Rough figures, taken from calculations and perturbed at random.

In the approximate r2SCAN+rVV10 description of the cubic trichromium silicide (110)/orthorhombic yttrium fluoride (010) interface (remark: this method failed a lab check: work of separation), the work of separation is about 1.52 J/m².
For a nearest-neighbor La(Al)–C(O) pair in corundum (Al2O3) (remark: C_O–La_Al(-2) has rearranged away from the named sites), the binding energy (positive if they attract) (Fermi level at the conduction band's bottom) expected from approximate HSE06 is about 0.56 eV.
The upper bound on the migration barrier (within the (2 0 -1) plane) that approximate r²SCAN assigns to palladium hopping between interstitial positions in θ-Al2O3 (charge state 0) is about 3.0 eV.
In the approximate HSE06 description of the Si0.75Ge0.25/Si(001) interface containing Br interstitials (impurity sheet density 1.69×10¹⁴ cm⁻²) (remark: the alloy is an ordered stand-in), the segregation energy (from the interior of Si0.75Ge0.25) is about -0.02 eV.
With the approximate r²SCAN functional, the upper bound on the migration barrier (within the (0 0 1) plane) for germanium hopping between interstitial positions in ordered crystalline InGaZnO4 (charge state +4) (remark: In r2SCAN a form with the displaced host atom further from the guest, or the host further rearranged, lies up to 0.9 eV below the lowest compact form) works out to about 1.94 eV.
Note that the approximate HSE06 binding energy (positive if they attract) (N_C(0) + Sn_C(0) → N_C–Sn_C(0)) for a nearest-neighbor Sn(C)–N(C) pair in diamond (C) is 1.58 eV.
Question: For a nearest-neighbor Y(Al)–N(O) pair in corundum (Al2O3), what is the metastable transition level above valence band (+2/+1) in approximate HSE06? Answer: 0.87 eV.
For the solute-vacancy binding energy (positive if they attract) of iridium-vacancy-assisted migration of iridium-site copper in fcc Ir, approximate r²SCAN yields -0.02 eV.
If approximate r²SCAN is used for Mo migration by the vacancy mechanism in Au (Fm-3m, fcc, on Au's site, paired with a vacancy of Au), the resulting solute-vacancy binding energy (positive if they attract) is about 0.2 eV.
At the approximate r2SCAN with HSE06 band edges level, the electron barrier for titanium monosilicide deposited on 4H-SiC(0001) (remark: this method failed its lab check) is 1.25 eV.
Our approximate r²SCAN estimate of the solute-vacancy binding energy (positive if they attract) for Sn migration by the vacancy mechanism in Ta (Im-3m, bcc, on Ta's site, paired with a vacancy of Ta) is 0.4 eV.
What does approximate r²SCAN give for the binding energy (positive if they attract) (S_P(+1) + v_Ga(-1) → S_P–v_Ga(0)) of a nearest-neighbor V(Ga)–S(P) pair in 3C-GaP (remark: v_Ga can rearrange into a lower defect)? about 1.1 eV.
The table lists the approximate HSE06 binding energy (positive if they attract) (between neutral defects) for Mg on In's site next to O on P's site in zinc-blende InP (F-43m) as about 2.34 eV.
The predicted electron barrier from the lower sheet into the upper for CH on WS2, using approximate r2SCAN+rVV10 with HSE06 band edges, is 2.96 eV.
The table lists the approximate r2SCAN (VASP, relaxed, k points: 4) shift of the electron barrier for P_Si at the a-Ti0.33Si0.67/Si contact (plane 5, site 1, 4 Si neighbours, sample 1) as -1.0 eV.
Entry for the interface of Al0.9375Ga0.0625Sb with In0.1875Ga0.8125Sb on a (001) Al0.9375Ga0.0625Sb substrate: approximate HSE06 + spin-orbit coupling electron barrier from the first layer into the second = -0.61 eV.
